Neural-network predictions (not calculations)

ML-HSE06 run on Ba6SeS5 (space group C2/m, No. 12), As_Se center (remark: further charges may be stable) finished: transition level above valence band (0/-1) = 1.51 eV
ML-DD-RSH-CAM run on Ba3Sr21SeS7O48 (space group C2/m, No. 12), Vac_O center (remark: further charges may be stable) finished: transition level above valence band (+1/0) = 2.62 eV
ML-r2SCAN+rVV10 run on luzonite-type In0.25Ga0.75As, neutral Vac_In center, In-rich growth conditions finished: formation energy = 3.61 eV
ML-r2SCAN+rVV10 run on CuAlTe2(001)/BaCu2Se2(001) interface (remark: this method failed a lab check) finished: work of separation = 0.97 J/m²
ML-HSE06 run on Nd2Si3O9 (space group P63/mcm, No. 193) (remark: without LO-TO splitting) finished: highest zone-center phonon = 1117 cm-1
ML-r²SCAN run on glassy Al0.42Nb0.36Ti0.22O1.97 (remark: a learned potential made the glass) finished: static dielectric constant = 17.2
ML-r²SCAN run on Sr in Ni at 500 K finished: free energy of segregation to grain boundaries = -2.21 eV
ML-r²SCAN run on copper (Cu), Ag in dilute solid solution finished: heat of solution from its element = 0.61 eV
ML-r2SCAN+rVV10 run on amorphous Zn52Zr32Mg16 oxide (remark: a learned potential made the glass) finished: formation energy = -2.60 eV/atom
ML-r2SCAN+rVV10 run on RuO2(110)/GdGaO3(110) interface (remark: this method failed a lab check) finished: work of separation = 1.84 J/m²
ML-r2SCAN with HSE06's shift run on amorphous Al83Hf17 oxide (remark: a learned potential made the glass; this method failed a lab check) finished: estimated Tauc gap = 5.94 eV
ML-r2SCAN+U run on Sr15Ni16TaO48 (space group P1) finished: hole mass = 15.7 m_e
ML-r2SCAN+rVV10 run on Th4AuSb2Zn (space group P4/mmm, No. 123), (111) facet finished: work function = 3.48 eV
ML-r2SCAN on a learned potential's paths run on Mo5Bi4 (space group I4/m, No. 87), Mo vacancy (Vac_Mo) diffusion, path: the easiest finished: migration barrier = 2.19 eV
ML-HSE06 run on amorphous Sb18Ge22Se54S6 (remark: a learned potential made the glass) finished: estimated gap without tail states = 2.12 eV
ML-r²SCAN run on Ti2NiRh2 (space group Cmc21, No. 36) finished: mean linear thermal expansion at 300 K = 9.3 ppm/K